Machine-learning estimates for real and hypothetical materials:

We ran ML-r²SCAN on Ca₂Ir₂Ge₂B (No. 12) and found that its elastic constant C33 is 148 GPa. We ran ML-r²SCAN on SnIr₄Al₆ (No. 121) and found that its elastic constant C33 is 273 GPa. When Ca₁₂In₃Sn (No. 123) is calculated with ML-r²SCAN, the elastic constant C33 is 50 GPa. We ran ML-r²SCAN on V₃Sb(TaO₄)₆ (No. 1) and found that its elastic constant C33 is 143 GPa. We ran ML-r2SCAN+rVV10 on NbGeS₃ (No. 11) and found that its elastic constant C33 is 47 GPa. We ran ML-r²SCAN on YCu₈Al₄ (No. 139) and found that its elastic constant C33 is 225 GPa. We ran ML-r²SCAN on Sc₅Ga₂Te₂ (No. 64) and found that its elastic constant C33 is 121 GPa. We ran ML-r²SCAN on ZrAl₂RhTa (No. 123) and found that its elastic constant C33 is 248 GPa. We ran ML-r²SCAN on TaMnP (No. 62) and found that its elastic constant C33 is 380 GPa. We ran ML-r2SCAN+U on BaMn(SO₄)₂ (No. 13) and found that its elastic constant C33 is 88 GPa. We ran ML-r2SCAN+rVV10 on C20H32Cl9Rb3P4 (P1) and found that its elastic constant C33 is 17 GPa. We ran ML-r²SCAN on trivanadium pentoxide (No. 9) and found that its elastic constant C33 is 324 GPa. We ran ML-r²SCAN on ZrFe₄Mn₅ (No. 123) and found that its elastic constant C33 is 162 GPa. We ran ML-r²SCAN on InGaSe₃ (No. 169) and found that its elastic constant C33 is 61 GPa. We ran ML-r²SCAN on Ca₃CuAl₃Be₂ (No. 189) and found that its elastic constant C33 is 90 GPa. We ran ML-r2SCAN+rVV10 on RbBiTe2 (I4/mcm) and found that its elastic constant C33 is 57 GPa.